Properties predicted by machine learning for known or invented materials (not first-principles results):

We ran an ML model of a dielectric-dependent hybrid + spin-orbit coupling on CaSnO3/Ca0.5Pb0.5Hf0.5Ti0.5O3 on LaGaO3(001) (remark: this method failed a lab check) and found that its conduction band offset ΔEc (positive if lower in the first layer) is 0.0 eV. When melt-quenched amorphous Si21.9Ca9.3La5.9B5.1O34.7N23.2 is calculated with ML-r²SCAN+rVV10 (remark: a learned potential made the glass), the volumetric mass density is 3.4 g/cm³.